Neural-network predictions for possibly hypothetical materials:

When glassy As$_5$Ge$_{26}$Se$_{57}$Si$_{12}$ is calculated with an ML model of a learned potential, the dens. is 4.0 g cm⁻³. We ran an ML model of a learned potential on glassy Si$_{0.65}$Mg$_{0.35}$O$_x$N$_y$ (N/(N+O) = 0.21) and found that its dens. is 2.6 g cm⁻³. When glassy Al$_{0.86}$Y$_{0.14}$O$_{1.5}$ is calculated with an ML model of a learned potential, the dens. is 3.3 g cm⁻³. When amorphous Si48Y35La9Al8 oxynitride with 31% N is calculated with an ML model of a learned potential, the dens. is 4.1 g cm⁻³. When glassy Ge$_{0.86}$Ta$_{0.14}$O$_x$N$_y$ (N/(N+O) = 0.3) is calculated with an ML model of a learned potential, the dens. is 4.5 g cm⁻³. We ran an ML model of a learned potential on amorphous La45Al39Si16 oxide and found that its dens. is 4.6 g cm⁻³. When amorphous Ta72As16Sr12 oxide is calculated with an ML model of a learned potential, the dens. is 6.0 g cm⁻³. When glassy Ga$_{12}$Ge$_{31}$Se$_{52}$Si$_5$ is calculated with an ML model of a learned potential, the dens. is 4.5 g cm⁻³. When glassy Ga$_{22}$Se$_{78}$ is calculated with an ML model of a learned potential, the dens. is 4.4 g cm⁻³. When glassy Ga$_{27}$Ge$_{16}$S$_{35}$Sb$_{22}$ is calculated with an ML model of a learned potential, the dens. is 4.4 g cm⁻³. When glassy Mg$_{0.42}$Si$_{0.25}$La$_{0.24}$Ta$_{0.09}$O$_{1.505}$ is calculated with an ML model of a learned potential, the dens. is 4.6 g cm⁻³. We ran an ML model of a learned potential on amorphous Si15As18Te67 and found that its dens. is 5.0 g cm⁻³. When glassy Si$_{0.49}$Ta$_{0.25}$Al$_{0.14}$Y$_{0.12}$O$_{1.995}$ is calculated with an ML model of a learned potential, the dens. is 4.0 g cm⁻³. We ran an ML model of a learned potential on glassy Al$_{0.4}$Ta$_{0.32}$Si$_{0.28}$O$_x$N$_y$ (N/(N+O) = 0.37) and found that its dens. is 4.9 g cm⁻³. We ran an ML model of a learned potential on glassy Si$_{0.48}$Y$_{0.24}$Al$_{0.17}$Ti$_{0.11}$O$_x$N$_y$ (N/(N+O) = 0.36) and found that its dens. is 3.6 g cm⁻³. We ran an ML model of a learned potential on a-SiTaMgOx (Si:Ta:Mg = 67:25:8) and found that its dens. is 3.5 g cm⁻³.